Machine-learning estimates, not calculations

ML-estimated DFT (r2SCAN) gives W migration by the interstitial mechanism in Ga2O3 (C2/m) (β-phase, charge +2) a migration barrier of 1.26 eV.
ML-predicted DFT (r2SCAN) predicts that C_i migration in AlN (aluminum nitride) (net charge 0) has a migration barrier of 2.07 eV.
ML-predicted hybrid DFT (HSE06) predicts that a defect pair of a Cl interstitial defect and O-site Te in Cu2O (cuprous oxide) (Pn-3m) has a binding energy (Fermi level at the valence band maximum, isolated defects minus complex) of 0.46 eV.
ML-estimated hybrid DFT (HSE06) predicts that Zr on Ga's site next to interstitial H in wurtzite GaN (P63mc) (remark: shallow levels aren't counted) has a transition level ε(+2/0) measured down from the CBM of 1.1 eV.